Surrogate-model predictions

| Crystal | System | Functional | Result |
|---|---|---|---|
| monoclinic HfO2 | Mo at a site normally held by Hf adjacent to the Sn_Hf substitutional defect | surrogate HSE06 | binding energy (positive if they attract) (Mo_Hf(-1) + Sn_Hf(-2) → Mo_Hf–Sn_Hf(-3)) -0.33 eV |
| c-Si | S_Si-Li_i complex | estimated HSE06 | binding energy of the pair in charge state 0 0.78 eV |